Estimates from a network trained on simulations:

Q: What does ML-r2SCAN+rVV10 with HSE06 band edges give for Fddd Ag2SO4(011) on F-43m ZnSe(110)?
A: The valence band discontinuity ΔEv (positive if higher in Ag2SO4) is -1.24 eV.

Q: What does ML-r2SCAN+rVV10 with HSE06 band edges give for an orthorhombic Sr2Si(100)/tetragonal InGaP2(100) [zincblende (110)] heterostructure, coincidence cell 3?
A: The valence band discontinuity ΔEv (positive if higher in Sr2Si) is 0.43 eV.

Task: estimate the ML-r2SCAN+rVV10 with HSE06 band edges result for a hexagonal InN(10-10)/cubic ZnS(110) heterostructure.
Answer: valence band discontinuity ΔEv (positive if higher in InN) 0.15 eV

Q: What does ML-r2SCAN+rVV10 with HSE06 band edges give for a tetragonal SnO2(100)/monoclinic Cu2GeS3(010) heterostructure?
A: The valence band discontinuity ΔEv (positive if higher in SnO2) is -2.72 eV.

Q: What does ML-r2SCAN+rVV10 with HSE06 band edges give for Ama2 Sr2SnS4(100) on Fm-3m GeTe(110)?
A: The valence band discontinuity ΔEv (positive if higher in Sr2SnS4) is -2.28 eV.

Q: What does ML-r2SCAN+rVV10 with HSE06 band edges give for a monoclinic Lu2WO6(101)/orthorhombic HfGeTe4(010) heterostructure?
A: The valence band discontinuity ΔEv (positive if higher in Lu2WO6) is -3.48 eV.

Task: estimate the ML-r2SCAN+rVV10 with HSE06 band edges result for a tetragonal Ga2AsP(001) [zincblende (100)]/cubic CaSe(100) heterostructure.
Answer: valence band discontinuity ΔEv (positive if higher in Ga2AsP) 1.16 eV

Q: What does ML-r2SCAN+rVV10 with HSE06 band edges give for a tetragonal ZnCN2(110)/cubic ZnAl2O4(110) heterostructure, coincidence cell 2?
A: The valence band discontinuity ΔEv (positive if higher in ZnCN2) is 0.94 eV.

Q: What does ML-r2SCAN+rVV10 with HSE06 band edges give for R-3m NaLuS2(10-14) on C2/c Ta2O5(100)?
A: The valence band discontinuity ΔEv (positive if higher in NaLuS2) is 2.70 eV.

Task: estimate the ML-r2SCAN+rVV10 with HSE06 band edges result for an orthorhombic BiVO4(010)/orthorhombic GeAsSe(001) heterostructure.
Answer: valence band discontinuity ΔEv (positive if higher in BiVO4) -1.69 eV

Q: What does ML-r2SCAN+rVV10 with HSE06 band edges give for a tetragonal ZrO2(100)/orthorhombic Bi2GeO5(100) heterostructure?
A: The valence band discontinuity ΔEv (positive if higher in ZrO2) is -0.27 eV.

Task: estimate the ML-r2SCAN+rVV10 with HSE06 band edges result for a tetragonal AgAlSe2(101)/tetragonal BaHfN2(001) heterostructure.
Answer: valence band discontinuity ΔEv (positive if higher in AgAlSe2) -1.58 eV

Q: What does ML-r2SCAN+rVV10 with HSE06 band edges give for a hexagonal SrCuAs(11-20)/tetragonal TeO2(110) heterostructure?
A: The valence band discontinuity ΔEv (positive if higher in SrCuAs) is 2.92 eV.

Q: What does ML-r2SCAN+rVV10 with HSE06 band edges give for a cubic LiI(100)/cubic La2Sn2O7(100) heterostructure?
A: The valence band discontinuity ΔEv (positive if higher in LiI) is 1.29 eV.

Q: What does ML-r2SCAN+rVV10 with HSE06 band edges give for a monoclinic ScTaO4(010)/trigonal GeO2(10-11) heterostructure?
A: The valence band discontinuity ΔEv (positive if higher in ScTaO4) is 0.57 eV.

Q: What does ML-r2SCAN+rVV10 with HSE06 band edges give for a trigonal La2O3(0001)/orthorhombic TaVO5(101) heterostructure?
A: The valence band discontinuity ΔEv (positive if higher in La2O3) is 1.37 eV.

Task: estimate the ML-r2SCAN+rVV10 with HSE06 band edges result for a cubic SrCl2(110)/hexagonal BeO(10-10) heterostructure.
Answer: valence band discontinuity ΔEv (positive if higher in SrCl2) 0.63 eV

Task: estimate the ML-r2SCAN+rVV10 with HSE06 band edges result for a cubic ZnAl2S4(110)/cubic Si(100) heterostructure, coincidence cell 3.
Answer: valence band discontinuity ΔEv (positive if higher in ZnAl2S4) -1.82 eV

Task: estimate the ML-r2SCAN+rVV10 with HSE06 band edges result for an orthorhombic BaTiO3(100)/orthorhombic Ta3I7(001) heterostructure.
Answer: valence band discontinuity ΔEv (positive if higher in BaTiO3) -0.95 eV

Q: What does ML-r2SCAN+rVV10 with HSE06 band edges give for Cmcm YBO3(100) on I4/mcm TlInTe2(110)?
A: The valence band discontinuity ΔEv (positive if higher in YBO3) is -2.99 eV.

Task: estimate the ML-r2SCAN+rVV10 with HSE06 band edges result for P4/nmm LaCuOSe(102) on F-43m SiGe(110).
Answer: valence band discontinuity ΔEv (positive if higher in LaCuOSe) -0.76 eV

Task: estimate the ML-r2SCAN+rVV10 with HSE06 band edges result for a cubic BaF2(110)/orthorhombic LaAsTe(001) heterostructure.
Answer: valence band discontinuity ΔEv (positive if higher in BaF2) -6.17 eV

Q: What does ML-r2SCAN+rVV10 with HSE06 band edges give for an orthorhombic BaCu2S2(001)/rhombohedral RbSmSe2(0001) heterostructure (remark: 4f levels left out)?
A: The valence band discontinuity ΔEv (positive if higher in BaCu2S2) is -0.36 eV.

Q: What does ML-r2SCAN+rVV10 with HSE06 band edges give for a trigonal La2O2Se(0001)/cubic ZnS(110) heterostructure?
A: The valence band discontinuity ΔEv (positive if higher in La2O2Se) is 0.44 eV.

Task: estimate the ML-r2SCAN+rVV10 with HSE06 band edges result for a cubic CdF2(111)/orthorhombic AlGaN2(100) [wurtzite (11-20)] heterostructure, coincidence cell 2.
Answer: valence band discontinuity ΔEv (positive if higher in CdF2) -3.04 eV

Q: What does ML-r2SCAN+rVV10 with HSE06 band edges give for F-43m InAs(100) on I-42m Cu2WS4(001)?
A: The valence band discontinuity ΔEv (positive if higher in InAs) is 1.84 eV.

Task: estimate the ML-r2SCAN+rVV10 with HSE06 band edges result for a cubic Xe(110)/cubic PbTe(100) heterostructure.
Answer: valence band discontinuity ΔEv (positive if higher in Xe) -3.48 eV

Task: estimate the ML-r2SCAN+rVV10 with HSE06 band edges result for Pnma SrY2O4(100) on Pbcn AlTaO4(010).
Answer: valence band discontinuity ΔEv (positive if higher in SrY2O4) 0.49 eV

Q: What does ML-r2SCAN+rVV10 with HSE06 band edges give for a cubic InP(110)/tetragonal ZnIn2Te4(100) heterostructure?
A: The valence band discontinuity ΔEv (positive if higher in InP) is -0.15 eV.

Q: What does ML-r2SCAN+rVV10 with HSE06 band edges give for a tetragonal Cs2HgO2(110)/rhombohedral Ba2BiSbO6(01-12) heterostructure?
A: The valence band discontinuity ΔEv (positive if higher in Cs2HgO2) is -1.12 eV.

Q: What does ML-r2SCAN+rVV10 with HSE06 band edges give for an orthorhombic Ca3AsN(100)/cubic Ge(110) heterostructure, coincidence cell 2?
A: The valence band discontinuity ΔEv (positive if higher in Ca3AsN) is -0.56 eV.

Task: estimate the ML-r2SCAN+rVV10 with HSE06 band edges result for I-42d CuInSe2(101) on P63/mmc K3P(0001).
Answer: valence band discontinuity ΔEv (positive if higher in CuInSe2) -0.62 eV